Estimated by a model fitted to DFT

α-aluminium oxide, Mo substituting for Al adjacent to Sc substituting for Al; ML-HSE06; pairing energy (Mo(Al)[-2] + Sc(Al)[-1] -> (Mo(Al)-Sc(Al))[-3], positive if bound) 0.82 eV